Crystal & Method & Remark & Electron barrier [eV] \\
\hline
cubic Ag(111)/orthorhombic Ba2ZnAs2(010) interface & ML-r2SCAN+rVV10 with HSE06 band edges & this method failed a lab check & 0.4 \\
cubic TiRu(110)/orthorhombic Mg2SiO4(100) interface & ML-r2SCAN+rVV10 with HSE06 band edges & this method failed a lab check & 2.4 \\